| compound | symmetry | functional | result |
|---|---|---|---|
| Ti2Cr | P31m | ML-r2SCAN | plasma energy 2.1 eV |
| YMg3Si4 | Pnma | ML-r2SCAN | plasma energy 3.0 eV |
| Ca4Y4MnZnAu | C2/m | ML-r2SCAN | plasma energy 1.8 eV |
| Ca2Ir3AgGe4 | P-4m2 | ML-r2SCAN | plasma energy 4.1 eV |
| Ca2RuIrPt4 | Amm2 | ML-r2SCAN | plasma energy 3.4 eV |
| TaIrAuAl | P4/nmm | ML-r2SCAN | plasma energy 4.9 eV |
| Y7Zr8OsN16 | P-1 | ML-r²SCAN, from the Fermi surface | mean free-carrier plasma frequency ωpl 3.1 eV |
| LaZn2Ga | P4/mmm | ML-r2SCAN | plasma energy 5.3 eV |
| MgAg4Ga3 | C2/m | ML-r2SCAN | plasma energy 7.2 eV |
| LaY3Sn2 | Pmc21 | ML-r2SCAN | plasma energy 1.7 eV |
| Ba3Sc3Ni2Ir2Rh2 | P4/mmm | ML-r2SCAN | plasma energy 3.0 eV |
| V5Ge4 | P212121 | ML-r2SCAN | plasma energy 1.4 eV |
| Hf3PtCo2 | P4/mmm | ML-r2SCAN | plasma energy 4.2 eV |
| BeInGa4 | C2/m | ML-r2SCAN | plasma energy 7.7 eV |
| La32As12C3S12N | Cm | ML-r²SCAN+rVV10 | plasma energy 2.2 eV |
| Pr2BeSb4 | P-4m2 | ML-r2SCAN | plasma energy 4.4 eV |
| Ba6Hf5In5Ir | P4/mmm | ML-r2SCAN | plasma energy 2.3 eV |
| Ca3Pt2 | P4/mbm | ML-r2SCAN | plasma energy 2.7 eV |
| Mg2Ag3CuSi4 | P-4m2 | ML-r2SCAN | plasma energy 5.7 eV |
| V5CrNi2 | I4/mmm | ML-r2SCAN | plasma energy 3.4 eV |
| Hf4Sc5Si6 | Cmc21 | ML-r2SCAN | plasma energy 1.9 eV |
| Ti5IrZn4 | P63/m | ML-r2SCAN | plasma energy 2.1 eV |
| BaNb4O8 | Cm | ML-r2SCAN | plasma energy 1.7 eV |
| Tl2Sb3Te6 | R-3m | ML-r²SCAN+rVV10 | plasma energy 2.4 eV |